A fitted model's guesses (not first-principles results).

Calculations on W5Si3 on top of 6H-SiC(000-1) with ML-r2SCAN with HSE06 band edges (remark: this method failed a lab check) yield a Φ_Bn of 1.21 eV.